Machine-learning estimates, not calculations

Zr(0001)/NiSi$_{2}$(110) (fluorite structure) | estimated r2SCAN+rVV10 (remark: this method has passed no lab check, and failed one on pairs that react) | work of separation: 4 J/m²